A machine-learned model estimated all of the following values to approximate the stated functional; they are not calculations or measurements. Some random noise has been added.

The value we adopt for the ML-predicted r2SCAN best-site segregation energy of one C atom in place of a host Si atom at the interface of Si(110) with an overlayer of Ti2Pd (remark: an idealized interface) is about -1.8 eV.
Here the minimum segregation energy (interface minus semiconductor interior, at the most favourable site) for an interstitial Pd atom located at the Si(001)/La5Si3 boundary (remark: an idealized interface) is given by ML-predicted r2SCAN as -2.10 eV.
The predicted segregation energy (best interface site versus semiconductor bulk, negative values favour pile-up) for the Ga/Si(001) heterointerface hosting vanadium at an interstitial site (remark: an idealized interface), using ML-predicted r2SCAN, is -1.48 eV.
Within ML-predicted r2SCAN, the interface segregation energy for an extra Ru atom between lattice sites at the interface between amorphous Sc0.8Y0.2O1.5 and Si(001) (remark: an idealized interface; a learned potential made the glass) comes to -0.1 eV.
If ML-predicted r2SCAN is used for Fe at an interstitial site where Mo3Ge (A15) meets Si(001) (remark: an idealized interface), the resulting best-site segregation energy (interface minus semiconductor interior) is about -2.5 eV.
Checked the ML-predicted r2SCAN dopant segregation energy for the ZrC/SiGe(001) interface with Bi on the Si sublattice (remark: an idealized interface) and got about -1.9 eV.
For the Rh2Si/Si(111) interface with F at an interstitial site (remark: an idealized interface), ML-predicted r2SCAN gives the minimum segregation energy (interface minus semiconductor interior, at the most favourable site) as about -1.1 eV.
We consider one B atom in an interstitial position in the interfacial region of CoSi2 (fluorite type)/Si(110) (remark: an idealized interface), for which the ML-predicted r2SCAN segregation energy per atom (most stable interface position minus a position inside the semiconductor) is about -2.50 eV.
When N at a site normally held by Si placed at the Lu5Si3 (relaxed from COD 7222809)-on-Si(001) interface (remark: an idealized interface) is treated with ML-predicted r2SCAN, the segregation energy per dopant atom is -3.26 eV.
What does ML-predicted r2SCAN give for the interfacial dopant segregation energy of the GdSi (FeB type)/Si(110) interface with the Zr interstitial (remark: an idealized interface)? -3.6 eV.
Question: For Te occupying one Ge site at the buried interface of Rh2Ge-covered Ge(111) (remark: an idealized interface), what is the dopant segregation energy (best interface site relative to the semiconductor interior, negative if the interface is preferred) in ML-predicted r2SCAN? Answer: -2.35 eV.
When one Al atom in an interstitial position located at the SiGe(001)/Mo2C boundary (remark: an idealized interface) is treated with ML-predicted r2SCAN, the solute segregation energy (energy with the dopant at its preferred interface site less that with it in the semiconductor) is about -3.5 eV.
For reference, the ML-predicted r2SCAN segregation energy (final minus initial energy as the dopant leaves the semiconductor interior for the best interface site) for an extra Fe atom between lattice sites at the buried interface of PtSn2-covered Si(001) (remark: an idealized interface) is about -1.5 eV.
ML-predicted r2SCAN predicts the interface segregation energy (lowest-energy interface site minus semiconductor bulk site) for the S-on-Si substitution where Y3Si5 meets SiGe(110) (remark: an idealized interface) to be -3.50 eV.
